Output of a DFT surrogate for materials that may not exist (not first-principles results):

Fe (110)/LiF (001) / ML-r2SCAN+rVV10 (remark: this method failed a lab check) / W_sep 0.40 J/m²
Au (001)/OsB2 (110) / ML-r2SCAN+rVV10 (remark: this method failed a lab check) / W_sep 2.74 J/m²
Pt(111) on Ti-ended Ti3AlC2(0001) (312 MAX structure) / ML-r2SCAN+rVV10 (remark: this method failed a lab check) / W_sep 6.12 J/m²
Ir (001)/Ti-terminated Ti3AlC2 (0001) / ML-r2SCAN+rVV10 (remark: this method failed a lab check) / W_sep 6.53 J/m²
Al3Sc (111)/Mo2N (100) / ML-r2SCAN+rVV10 (remark: this method failed a lab check) / W_sep 2.99 J/m²
Ru (0001)/TiB (101) / ML-r2SCAN+rVV10 (remark: this method failed a lab check) / W_sep 4.84 J/m²
Sc (0001)/ZrN (110) / ML-r2SCAN+rVV10 (remark: this method failed a lab check) / W_sep 3.85 J/m²
TiN (001)/HfC (001) / ML-r2SCAN+rVV10 (remark: this method failed a lab check) / W_sep 1.37 J/m²
Pt (111)/SnO (001) / ML-r2SCAN+rVV10 (remark: this method failed a lab check) / W_sep 2.31 J/m²
TiAl (101)/ZnF2 (110) / ML-r2SCAN+rVV10 (remark: this method failed a lab check) / W_sep 1.19 J/m²
Au (111)/PtSi (011) / ML-r2SCAN+rVV10 (remark: this method failed a lab check) / W_sep 2.27 J/m²
Os (0001)/V2C (111) / ML-r2SCAN+rVV10 (remark: this method failed a lab check) / W_sep 4.48 J/m²